Formula  Symmetry  Case  Functional  Remark  Result
yttrium trifluoride (YF3)  Cmcm  -  ML-r2SCAN  -  predicted energy gap 7.71 eV
Cd2ZnTe3  Imm2  Va_Te center  ML-r2SCAN with HSE06 band edges  further charges may be stable  transition level ε(-/0) measured from the VBM 1.49 eV
Er3Lu13AgNO27  C2  -  ML-r2SCAN and HSE06  -  high-frequency dielectric constant ε∞ 3.78
MnBaAu4  P4/mmm  -  ML-r2SCAN  -  formation energy per atom -0.46 eV atom⁻¹